* amorphous Zr35C38N16H11 at 2.191 g/cm³: ML-r²SCAN+rVV10 (remark: a learned potential made the glass) formation energy E_f -0.75 eV per atom
* amorphous La86Ba8Co6 oxide: ML-r²SCAN+rVV10 (remark: a learned potential made the glass) formation energy E_f -3.52 eV per atom
* N0.64B0.19Hf0.17 glass: ML-r2SCAN (remark: a learned potential made the glass) formation energy E_f -1.32 eV per atom
* silicon-carbon-hydrogen glass (35 at.% Si, 48 at.% C and 17 at.% H, density 2.221 g/cm³): ML-r²SCAN+rVV10 (remark: a learned potential made the glass) formation energy E_f 0.22 eV per atom
* Nb0.66Sr0.19Bi0.15O2.06 glass: ML-r²SCAN+rVV10 (remark: a learned potential made the glass) formation energy E_f -2.78 eV per atom
* La0.51Ge0.33As0.16 glass: ML-r²SCAN+rVV10 (remark: a learned potential made the glass) formation energy E_f -0.91 eV per atom
* Si0.68Mg0.28Ti0.04O1.72 glass: ML-r²SCAN+rVV10 (remark: a learned potential made the glass) formation energy E_f -2.97 eV per atom
* Zr0.66Hf0.22Al0.12O1.94 glass: ML-r²SCAN+rVV10 (remark: a learned potential made the glass) formation energy E_f -3.63 eV per atom
* tantalum lanthanum zirconium oxynitride glass (Ta0.55La0.25Zr0.2O1.7N0.3): ML-r²SCAN+rVV10 (remark: a learned potential made the glass) formation energy E_f -3.10 eV per atom
* amorphous La83Sn12Ga5 oxide: ML-r²SCAN+rVV10 (remark: a learned potential made the glass) formation energy E_f -3.37 eV per atom
* S0.44W0.43H0.13 glass (density 2.137 g/cm³): ML-r²SCAN+rVV10 (remark: a learned potential made the glass) formation energy E_f -0.28 eV per atom
* glassy Co0.77La0.09Fe0.07Zr0.07: ML-r2SCAN (remark: a learned potential made the glass) formation energy E_f 0.03 eV per atom